Estimates for ideal, clean interfaces

{"compound": "cubic Al(111) on top of cubic Be2C(111)", "method": "ML-predicted r2SCAN+rVV10", "remark": "this method failed a lab check: work of separation", "work of separation [J/m²]": 0.86}
{"compound": "cubic BaSnO3(110) on top of cubic Ca3BiN(110)", "method": "ML-predicted r2SCAN+rVV10", "work of separation [J/m²]": 1.2}
{"compound": "cubic PbTe(110) on top of cubic Mg2Sn(110)", "method": "ML-predicted r2SCAN+rVV10", "work of separation [J/m²]": 1}
{"compound": "cubic Co2MnGa(110) on top of tetragonal CuInS2(110)", "method": "ML-predicted r2SCAN+rVV10", "remark": "this method failed a lab check: work of separation", "work of separation [J/m²]": 1.77}
{"compound": "cubic SrTiO3(100) on top of tetragonal Si3Ge(110) [diamond structure (100)]", "method": "ML-predicted r2SCAN+rVV10", "work of separation [J/m²]": 1.8}
{"compound": "orthorhombic PdGe(011) on top of cubic HoMg(100)", "method": "ML-predicted r2SCAN+rVV10", "work of separation [J/m²]": 3.13}
{"compound": "Al(111)/CoSi(110) interface", "method": "ML-predicted r2SCAN+rVV10", "remark": "this method has passed no lab check, and failed one on pairs that react", "work of separation [J/m²]": 2.3}
{"compound": "orthorhombic CoB(001) on top of monoclinic Ta6S(10-1)", "method": "ML-predicted r2SCAN+rVV10", "work of separation [J/m²]": 4.55}
{"compound": "Fm-3m ZrC(100) on I4/mmm Sr2TiO4(110)", "method": "ML-predicted r2SCAN+rVV10", "remark": "this method failed a lab check: work of separation", "work of separation [J/m²]": 1.5}
{"compound": "orthorhombic IrSi(101) on top of rhombohedral CaGa2As2(10-14)", "method": "ML-predicted r2SCAN+rVV10", "remark": "this method failed a lab check: work of separation", "work of separation [J/m²]": 1.54}
{"compound": "F-43m BN(100) on R-3m B(01-12)", "method": "ML-predicted r2SCAN+rVV10", "work of separation [J/m²]": 3.55}
{"compound": "cubic BaMoO3(111) on top of tetragonal TaO2(100)", "method": "ML-predicted r2SCAN+rVV10", "work of separation [J/m²]": 2.31}